Output of a DFT surrogate for materials that may not exist:

formula & symmetry & case & theory & energy to exchange two nearby atoms [eV] \\
\hline
Sn5Y6 & Ibam, #72 & one tin and one yttrium atom with their lattice sites swapped, charge: 0 & ML-r²SCAN & 3.10 \\
double perovskite MoMgBa2O6 & - & one molybdenum and one magnesium atom with their lattice sites swapped, charge: 0 & ML-r2SCAN+U & 2.59 \\
MnFe3 & P63/mmc & Fe and Mn on each other's sites, charge: 0 & ML-r²SCAN & -0.10 \\
NiScY & C2/m, #12 & one nickel and one yttrium atom with their lattice sites swapped, charge: 0 & ML-r²SCAN & 3.14 \\
ordered ZnTe0.5Se0.5 & P3m1, #156 & one tellurium and one zinc atom with their lattice sites swapped, charge: 0 & ML-r2SCAN+rVV10 & 4.82 \\
Pa2FeS6 & P21/c, #14 & one sulfur and one protactinium atom with their lattice sites swapped, charge: 0 & ML-r2SCAN+rVV10 & 4.62 \\
GeP4Se8 & F-43m & P and Ge on each other's sites, charge: 0 & ML-r2SCAN+rVV10 & 0.61 \\
Ag3AuLa & I4mm, #107 & one gold and one silver atom with their lattice sites swapped, charge: 0 & ML-r²SCAN & -0.06 \\